Estimates from a network trained on simulations for possibly hypothetical materials

According to ML-r²SCAN, monoclinic HfYF7 in P2_1 (remark: without LO-TO splitting) has an ω_max(Γ) of 643 1/cm.
According to ML-r2SCAN+U, orthorhombic ZnMgB8O14 in Cmcm (remark: without LO-TO splitting) has an ω_max(Γ) of 1308 1/cm.
According to ML-r2SCAN+rVV10, cubic InAgNa2Cl6 in Fm-3m (remark: without LO-TO splitting) has an ω_max(Γ) of 300 1/cm.
According to ML-r²SCAN, tetragonal TaLuO4 in P-42_1m (remark: without LO-TO splitting) has an ω_max(Γ) of 856 1/cm.
At the ML-r²SCAN level, Rb3Y2(AsO4)3 in R3 (remark: without LO-TO splitting) shows an ω_max(Γ) of 911 1/cm.
According to ML-r²SCAN, tetragonal Zn4Si2Ge3SbP9 in I-4 (remark: without LO-TO splitting) has an ω_max(Γ) of 469 1/cm.
According to ML-r²SCAN, triclinic Ti4Cu3NaO12 in P-1 (remark: without LO-TO splitting) has an ω_max(Γ) of 769 1/cm.
At the ML-r2SCAN+U level, MnGeTiO6 in P-31c (remark: without LO-TO splitting) shows an ω_max(Γ) of 771 1/cm.
According to ML-r2SCAN+rVV10, monoclinic HgAg2SiSe2S2 in C2 (remark: without LO-TO splitting) has an ω_max(Γ) of 509 1/cm.
According to ML-r2SCAN+rVV10, monoclinic SrBaTe3Se3 in Pm (remark: without LO-TO splitting) has an ω_max(Γ) of 208 1/cm.
At the ML-r²SCAN level, monoclinic Zr2MgAg2F14 in C2/m (remark: without LO-TO splitting) shows an ω_max(Γ) of 626 1/cm.
At the ML-r²SCAN level, Hf2Zr2C3N2 in P-42m (remark: without LO-TO splitting) shows an ω_max(Γ) of 900 1/cm.
According to ML-r2SCAN+U, triclinic SrCuCoP2O8 in P-1 (remark: without LO-TO splitting) has an ω_max(Γ) of 1135 1/cm.
According to ML-r²SCAN, orthorhombic Ti4HfPb5O15 in Cmm2 (remark: without LO-TO splitting) has an ω_max(Γ) of 792 1/cm.
At the ML-r²SCAN level, monoclinic MoCa3O5 in C2/m (remark: without LO-TO splitting) shows an ω_max(Γ) of 698 1/cm.
According to ML-r²SCAN, monoclinic Nd2GeO5 in P2_1/c (remark: without LO-TO splitting) has an ω_max(Γ) of 826 1/cm.